Estimated by a model fitted to DFT

Within ML-r2SCAN+rVV10, orthorhombic Na<sub>2</sub>PtO<sub>2</sub>(001) covered by perovskite GdScO<sub>3</sub>(001) is found to have a work of separation of 1.07 J/m2. cubic Mg<sub>2</sub>Ge(110) covered by C15 NdPt<sub>2</sub>(110) was studied in ML-r2SCAN+rVV10 (remark: this method failed a lab check: work of separation), where its work of separation equals 2.39 J/m2.